Machine-learning estimates, not calculations

Task: estimate the ML-estimated r2SCAN+rVV10 result for Fm-3m TiN(100) on Cm B4C(010) (remark: this method failed a lab check: work of separation).
Answer: separation work 2.2 J/m^2

Q: What does ML-estimated r2SCAN+rVV10 give for cubic LaMg(100)/monoclinic As2Te3(100) (remark: this method failed a lab check: work of separation)?
A: The separation work is 2.4 J/m^2.